Surrogate-model predictions

## film of W (100) (Pm$\bar{3}$n) on orthorhombic Nb$_{2}$B$_{3}$ (010)
estimated r2SCAN+rVV10 results
work of separation (WoS): 5.06 J/m²

## film of trigonal TiTe$_{2}$ (0001) on trigonal Ba$_{5}$Nb$_{4}$O$_{15}$ (0001)
estimated r2SCAN+rVV10 results
remark: this method failed a lab check: work of separation
work of separation (WoS): 0.34 J/m²

## Co (0001) bonded to SnO2-terminated BaSnO$_{3}$ (001)
estimated r2SCAN+rVV10 results
remark: this method failed a lab check: a work of adhesion's change between two substrates
interfacial cleavage energy: 1.96 J/m²

## Fd-3m LaNi2(110) on Fd-3m La2Hf2O7(110)
estimated r2SCAN+rVV10 results
remark: this method failed a lab check: work of separation
work of separation (WoS): 1.25 J/m²

## film of tetragonal In (110) on cubic VTc (110)
estimated r2SCAN+rVV10 results
work of separation (WoS): 2.91 J/m²

## P4/mmm MnGa(001) on P-3m1 La2O2Se(0001)
estimated r2SCAN+rVV10 results
remark: this method failed a lab check: work of separation
work of separation (WoS): 1.43 J/m²

## film of orthorhombic NbB (001) on cubic CuI (110)
estimated r2SCAN+rVV10 results
remark: this method failed a lab check: work of separation
work of separation (WoS): 1.74 J/m²

## Fm-3m NiSi2(110) on Fm-3m PtSn2(111)
estimated r2SCAN+rVV10 results
work of separation (WoS): 1.27 J/m²

## Pm-3m YAg(100) on Fm-3m Pt(111)
estimated r2SCAN+rVV10 results
work of separation (WoS): 5.08 J/m²

## film of tetragonal ZrH$_{2}$ (101) on tetragonal ThOSe (001)
estimated r2SCAN+rVV10 results
remark: this method failed a lab check: work of separation
work of separation (WoS): 0.78 J/m²

## film of hexagonal ZrB$_{2}$ (11$\bar{2}$0) on rhombohedral LaAlO$_{3}$ (01$\bar{1}$2)
estimated r2SCAN+rVV10 results
remark: this method failed a lab check: work of separation
work of separation (WoS): 2.47 J/m²

## film of hexagonal NiSb (0001) on orthorhombic SrGa$_{2}$Te$_{4}$ (010)
estimated r2SCAN+rVV10 results
remark: this method failed a lab check: work of separation
work of separation (WoS): 0.99 J/m²